crystal	symmetry	case	theory	remark	result
trigonal C$_{2}$SnTa$_{2}$Zr	P$\bar{3}$m1	-	ML-r²SCAN	-	shear modulus 106 GPa
cubic ErAuSn (110)/rhombohedral Al$_{2}$O$_{3}$ (0001) heterointerface	-	-	ML-r2SCAN+rVV10 with HSE06 band edges	4f levels left out	valence offset (film less substrate) 4.76 eV
trigonal BaGaO$_{5}$P	P3$_{2}$21	-	ML-r²SCAN	without LO-TO splitting	highest zone-center phonon frequency 1098 cm⁻¹
B4O4P2S	Amm2	neutral O vacancy, O-rich	ML-r²SCAN	-	formation energy 6.04 eV
CaAg contact on α-Ga$_{2}$O$_{3}$ (0001)	-	-	ML-r2SCAN with HSE06 band edges	this method failed a lab check	electron barrier 0.08 eV
tetragonal CdDyIn$_{2}$Re$_{3}$Sc$_{4}$	P4/nbm	-	ML-r²SCAN	4f levels left out	estimated band gap 0.00 eV
monoclinic BaCo$_{10}$Cu$_{6}$O$_{24}$	P2$_{1}$	-	ML-r2SCAN+U+rVV10	-	bulk modulus 214 GPa
tetragonal AlHf$_{8}$	I4/mmm	(411) facet	ML-r²SCAN	-	surface energy 1.98 J/m²